Y<sub>3</sub>Fe<sub>2</sub>In<sub>4</sub> in #2
functional: ML-DFT-r2SCAN
minimum plasma frequency: 2.23 eV

Mg<sub>2</sub>Nb<sub>3</sub>Zn<sub>4</sub>Ni in #71
functional: ML-DFT-r2SCAN
minimum plasma frequency: 2.19 eV

Ti4CP3 in P-3m1
functional: ML-DFT-r2SCAN
minimum plasma frequency: 2.30 eV

V4GaGe4Se3 in P4/nmm
functional: ML-DFT-r2SCAN
minimum plasma frequency: 0.66 eV

La<sub>2</sub>Ru<sub>2</sub>Si in #15
functional: ML-DFT-r2SCAN
minimum plasma frequency: 1.77 eV

Ho<sub>3</sub>Mn<sub>10</sub>Al<sub>6</sub>Tl<sub>4</sub> in #160
functional: ML-DFT-r2SCAN
minimum plasma frequency: 1.17 eV

CsAl<sub>18</sub>AsIr<sub>4</sub> in #191
functional: ML-DFT-r2SCAN
minimum plasma frequency: 2.18 eV

Pd₂PrSi₂ in No. 139
functional: ML-DFT-r2SCAN
minimum plasma frequency: 4.76 eV

MoNiPd2 in R3m
functional: ML-DFT-r2SCAN
minimum plasma frequency: 4.56 eV

Co<sub>8</sub>Ni<sub>23</sub>Ag in #123
functional: ML-DFT-r2SCAN
minimum plasma frequency: 5.63 eV

YFe<sub>12</sub>Co<sub>4</sub>Ge<sub>6</sub> in #123
functional: ML-DFT-r2SCAN
minimum plasma frequency: 2.98 eV

MgRh<sub>2</sub>InGa in #129
functional: ML-DFT-r2SCAN
minimum plasma frequency: 4.14 eV